# Output of a DFT surrogate for real and hypothetical materials

Within ML-r²SCAN+rVV10, the ML WSi2N4/Re (0001) interface is found to have a unrelaxed work of separation of 0.48 J/m².
Within ML-r²SCAN+rVV10, Fm-3m Rh(111) on I-42d CuInS2(101) (remark: this method failed a lab check) is found to have a work of separation of 2.06 J/m².
Within ML-r²SCAN+rVV10, the ML GaS/Tl (10-10) interface is found to have a unrelaxed work of separation of 0.29 J/m².
A neutral N vacancy in NaSc9Nb2N11 [P2/m] (N-rich) was studied in ML-r²SCAN, where its formation energy equals 3.60 eV.
a Mg0.375Cd0.625Te/CdTe0.75S0.25 heterostructure, pseudomorphic on CdTe(001) was studied in ML-HSE06 + spin-orbit coupling (remark: this method failed a lab check), where its hole barrier from the first layer into the second equals -0.17 eV.
amorphous S65Ge24P11 oxide was studied in ML-r²SCAN+rVV10 (remark: a learned potential made the glass), where its Young's modulus equals 45.7 GPa.
Within ML-HSE, ordered FeSe1.5S0.5 [Pm] is found to have an electronic permittivity of 13.8.
Cu3VS4 (110) with a MoSi2 (110) overlayer was studied in ML-r²SCAN+rVV10 with HSE06 band edges (remark: this method failed a lab check), where its electron barrier equals 0.88 eV.
a (110)-oriented Mg2Si5N8 surface [Cc] was studied in ML-r²SCAN, where its ionization energy equals 5.25 eV.
CuMg2IrO6 [R3] was studied in ML-HSE06+D3, where its estimated band gap equals 1.16 eV.
Within ML-HSE, B6Mo2S13 [Cc] is found to have an estimated band gap of 2.11 eV.
Ca3PN (100)/cubic SnSe (100), lattice match 3 was studied in ML-r²SCAN+rVV10 with HSE06 band edges, where its valence offset (film less substrate) equals -0.07 eV.